Estimates, from a fitted model

ML-estimated bandgap [eV]:
CsScO2: 4.90
Ba₃GeSb₂S₈: 1.96
CrOI: 1.71
Ga0.95In0.05SnAgSe4: 1.56
Ag₂SrSiO₄: 2.54
V₄Bi₂Sr₃O₁₆: 2.55
Ca₂V₂.₅S₅P₀.₅O₁₈: 2.65
Ge₀.₉₅Si₀.₀₅S₂: 3.43
Ba₃As₃O₁₀F: 5.06
Al0.8B0.2N: 5.91
LiScP2H2O8: 6.83
SrSc1.94Bi0.06Se4: 1.68
Ga₂Te₀.₀₃Se₂.₉₇: 2.16
RbYO2: 5.58
TaSb3O8F4: 3.89
NaMgV₀.₀₂P₀.₉₈O₄: 6.54